| Compound | Space group | Case | Functional | Remark | Result |
|---|---|---|---|---|---|
| monoclinic Y3ONS2 | C2/m | chlorine on the oxygen site | ML-r²SCAN with HSE06 band edges | further charges may be stable | transition level above valence band (+1/0) 3.2 eV |
| Ge–Si–As–Te glass (51 at.% Ge, 3 at.% Si, 9 at.% As and 37 at.% Te) | - | - | ML-r²SCAN+D3 | a learned potential made the glass | estimated gap without tail states 1.0 eV |
| Cd (0001)–single-layer SnS interface | - | - | ML-r²SCAN+rVV10 | - | unrelaxed work of separation 0.5 J/m² |
| rhombohedral Sr6YGaB6O18 | R-3 | (3-2-12)-oriented surface | ML-DFT (r2SCAN) | - | ionization energy 5.4 eV |
| CdTe–HgCdTe (Hg fraction 0.125) heterointerface, coherently strained to (001)-oriented CdTe | - | - | ML-HSE06 with spin–orbit coupling | this method failed a lab check | electron barrier from the first layer into the second -0.2 eV |
| PdBi2–single-layer SnS interface | - | - | ML-r²SCAN+rVV10 | - | unrelaxed work of separation 0.4 J/m² |
| CaAu5/Si (100) Schottky junction | - | - | ML-r²SCAN with HSE06 band edges | this method failed a lab check | electron barrier 0.4 eV |
| Zr2N | R-3m | - | ML-r²SCAN+rVV10 | - | formation energy -1.4 eV/atom |
| monoclinic KGe2F7 | P2/m | - | ML-r²SCAN+U | without LO-TO splitting | highest zone-center phonon frequency 653 cm-1 |
| Fe7Co4In | Amm2 | - | ML-DFT (r2SCAN) | - | formation energy 0.0 eV/atom |
| monolayer antimonene on Re(0001) | - | - | ML-r²SCAN+rVV10 with HSE06 band edges | this method failed a lab check | electron barrier 0.8 eV |
| orthorhombic Pd8As | Cmmm | - | ML-DFT (r2SCAN) | - | plasma frequency 4.2 eV |
| PdIn/O-terminated diamond (110) Schottky junction | - | - | ML-DFT (r2SCAN) | - | interface energy 1.7 J/m² |
| amorphous Ni61Si31Ti8 oxide | - | - | ML-r²SCAN+rVV10 | a learned potential made the glass | Young's modulus 90 GPa |
| glassy Fe–Sn–B (74 at.% Fe, 9 at.% Sn and 17 at.% B) | - | - | ML-DFT (r2SCAN) | a learned potential made the glass | formation energy 0.1 eV/atom |
| tetragonal AuTiHf | P42/m | (120)-oriented surface | ML-DFT (r2SCAN) | - | work function 3.9 eV |